## monoclinic Ca4Au5Zn2 in P2/m
ML-r2SCAN results
Drude plasma energy ħΩ_p: 4.6 eV

## triclinic ZnVF6 in P-1
ML-PBEsol+U results
remark: without LO-TO splitting
highest Γ-point phonon frequency: 646 cm^-1

## cubic Sr2CeZrCl12 in Pa-3
ML-r2SCAN+rVV10 results
remark: without LO-TO splitting
highest Γ-point phonon frequency: 314 cm^-1

## Ga0.1875In0.8125As/Al0.25In0.75P interface on a (110) InAs0.4375P0.5625 substrate
ML-HSE06 + SOC results
remark: this method failed a lab check
valence band offset (In0.8125Ga0.1875As relative to In0.75Al0.25P): 0.4 eV